The following values are all machine-learning estimates of the named functional's results, rather than calculations or measurements. Some random noise has been added.

This section concerns substitutional carbon at the junction of ZrGe and Ge(111) (remark: an idealized interface), whose dopant segregation energy (positive if the dopant prefers the semiconductor interior to every interface site) in surrogate r2SCAN is -1.9 eV.
For the interface segregation energy (lowest-energy interface site minus semiconductor bulk site) of hafnium at an interstitial site where Au meets Ge(111) (remark: an idealized interface), surrogate r2SCAN yields -2.57 eV.
What does surrogate r2SCAN give for the segregation energy (energy change on moving the dopant from inside the semiconductor to its most stable interface site) of phosphorus occupying one Ge site sitting between the Er3Si5 film and the Ge(110) surface (remark: an idealized interface)? -1.6 eV.
Next is the Sc_i defect at the junction of V3Si and SiGe(100) (remark: an idealized interface), where surrogate r2SCAN puts the dopant segregation energy at about -1.9 eV.
Question: For a single titanium interstitial at the buried interface of a-Ga2O3-covered Si(100) (remark: an idealized interface; a learned potential made the glass), what is the bulk-to-interface transfer energy (dopant energy at the best interface site minus that in the semiconductor) in surrogate r2SCAN? Answer: -1.6 eV.
We consider a single fluorine interstitial at the Si(100) face beneath a layer of ScNi (relaxed from COD 1523178) (remark: an idealized interface), for which the surrogate r2SCAN interface segregation energy (lowest-energy interface site minus semiconductor bulk site) is -2.1 eV.
The table lists the surrogate r2SCAN bulk-to-interface transfer energy (dopant energy at the best interface site minus that in the semiconductor) for tin on the Si sublattice at an interface site in the Cr/Si(111) stack (remark: an idealized interface) as -0.48 eV.
Our surrogate r2SCAN estimate of the interfacial segregation energy for phosphorus substituting for Si located at the Si(110)/VSi2 boundary (remark: an idealized interface) is about -0.8 eV.
The value we adopt for the surrogate r2SCAN segregation energy (best interface site versus semiconductor bulk, negative values favour pile-up) of zinc at a site normally held by Si sitting between the Hf2Au film and the SiGe(110) surface (remark: an idealized interface) is -1.7 eV.
If surrogate r2SCAN is used for a single arsenic atom replacing Si placed at the Hf5Si3-on-Si(111) interface (remark: an idealized interface), the resulting segregation energy (energy change on moving the dopant from inside the semiconductor to its most stable interface site) is -0.87 eV.
For a system consisting of ruthenium at an interstitial site at the interface between a-Nb0.9Ti0.1O2.45 and SiGe(100) (remark: an idealized interface; a learned potential made the glass), the surrogate r2SCAN energy of segregation (dopant at the optimal interface site minus dopant in the semiconductor) is 0.87 eV.
